ML-r2SCAN gives the (001) Sn2InAl3 surface (Cm, no. 8) a r2SCAN-calculated hydrogen adsorption energy ΔE_H of 0.15 eV.

ML-RPBE predicts that the (001) MgPtO3 surface (P2_1/c, no. 14) has a carbon adsorption energy calculated with the RPBE functional of 3.04 eV.

an ML model of the study of adsorption in HSE06 (starting from r2SCAN's structures) gives the (3-1-21) Ca2MgSn9 surface (R-3, no. 148) a H adsorption energy (HSE06) of 0.21 eV.

ML-BEEF-vdW, on RPBE's structures predicts that the (100) Fe5Sb4 surface (C2, no. 5) has an E_ads(H) from BEEF-vdW of -0.11 eV.

ML-RPBE predicts that the (20-23) Pt16Te3 surface (P-6m2, no. 187) has an adsorption energy of CO calculated with the RPBE functional of -1.63 eV.

ML-RPBE gives the (10-14) surface of TlBO3 (R-3c) an adsorption energy of OOH calculated with the RPBE functional of 4.55 eV.

ML-RPBE predicts that the (100) Zr4AlN3 surface (Pm-3m, no. 221) has a hydrogen adsorption energy calculated with the RPBE functional of -0.38 eV.

an ML model of the study of adsorption in HSE06+D4 (starting from r2SCAN's structures) predicts that the (001) Zn2SiTe4 surface (Pnma, no. 62) has a H adsorption energy (HSE06+D4) of 1.05 eV.

ML-r2SCAN gives the (001) Sr2IrPd3Ga4 surface (P-4m2, no. 115) an adsorption energy of OH calculated with the r²SCAN functional of -1.65 eV.

ML-RPBE predicts that the (001) Sc3PdGe3 surface (C2/m, no. 12) has a hydrogen adsorption energy calculated with the RPBE functional of -0.21 eV.

ML-r2SCAN gives the (100) Mg6AgGa3 surface (P2_1/m, no. 11) a r2SCAN-calculated oxygen adsorption energy ΔE_O of -1.85 eV.

an ML model of the study of adsorption in HSE06+D4 (starting from r2SCAN's structures) predicts that the (110) Cr2MnGeC surface (Cmcm, no. 63) has an O adsorption energy (HSE06+D4) of -0.70 eV.

ML-RPBE predicts that the (11-1) surface of PdPtCu2 (P21/m) has an adsorption energy of CO calculated with the RPBE functional of -1.61 eV.

an ML model of the study of adsorption in HSE06+D4 (starting from r2SCAN's structures) gives the (201) ZrGe8Sn3Se24 surface (C2, no. 5) a H adsorption energy (HSE06+D4) of -0.27 eV.

ML-RPBE gives the (011) Fe5Ni2 surface (Immm, no. 71) an oxygen adsorption energy calculated with the RPBE functional of -0.63 eV.

ML-RPBE predicts that the (010) WMo2 surface (Cmmm, no. 65) has a nitrogen adsorption energy calculated with the RPBE functional of -1.62 eV.

ML-RPBE predicts that the (100) surface of NaPdCu3 (I4mm) has a hydrogen adsorption energy calculated with the RPBE functional of -0.21 eV.

an ML model of the study of adsorption in HSE06 (starting from r2SCAN's structures) gives the (001) YCoGa surface (P2_1/m, no. 11) a HSE06 adsorption energy of CO of -1.68 eV.

ML-RPBE gives the (131) surface of PrCuSb2 (Cmcm) a hydrogen adsorption energy calculated with the RPBE functional of 0.09 eV.

ML-RPBE predicts that the (100) surface of InTi3N (Pm-3m) has an adsorption energy of OH calculated with the RPBE functional of -1.73 eV.

ML-r2SCAN gives the (10-14) V7Zn surface (R-3m, no. 166) a r2SCAN-calculated oxygen adsorption energy ΔE_O of -2.99 eV.

an ML model of the study of adsorption in HSE06+D4 (starting from r2SCAN+rVV10's structures) gives the (001) surface of Mg5Pt4Sn (P4/mmm) an O adsorption energy (HSE06+D4) of -0.06 eV.

ML-RPBE gives the (11-2) surface of Fe2CrO5 (C2/c) a hydrogen adsorption energy calculated with the RPBE functional of -1.14 eV.

ML-RPBE gives the (100) SrCu3Al2 surface (Pnma, no. 62) a sulfur adsorption energy calculated with the RPBE functional of -2.42 eV.

ML-r2SCAN gives the (001) CrPdPt2 surface (Pmmn, no. 59) an adsorption energy of CO calculated with the r²SCAN functional of -1.68 eV.

ML-r2SCAN predicts that the (010) Y6Ni2Bi surface (Immm, no. 71) has a r2SCAN-calculated oxygen adsorption energy ΔE_O of -3.79 eV.

ML-RPBE predicts that the (102) surface of ZrCuAs (Pmmn) has a nitrogen adsorption energy calculated with the RPBE functional of -0.88 eV.

an ML model of the study of adsorption in HSE06+D4 (starting from r2SCAN's structures) gives the (001) surface of KY2Bi20Pt12O24Se10 (P4mm) a F adsorption energy (HSE06+D4) of -0.63 eV.

an ML model of the study of adsorption in HSE06 (starting from r2SCAN's structures) predicts that the (121) Mn2CoB2 surface (Immm, no. 71) has a H adsorption energy (HSE06) of -0.71 eV.

ML-RPBE gives the (012) AsO surface (Pmmn, no. 59) a hydrogen adsorption energy calculated with the RPBE functional of 0.49 eV.

an ML model of the study of adsorption in HSE06+D4 (starting from r2SCAN's structures) gives the (011) Nd3Rh4Sn4 surface (Immm, no. 71) a HSE06-D4 adsorption energy of CO of -2.27 eV.

ML-RPBE gives the (100) Nb4WCN4 surface (C2, no. 5) a carbon adsorption energy calculated with the RPBE functional of 2.02 eV.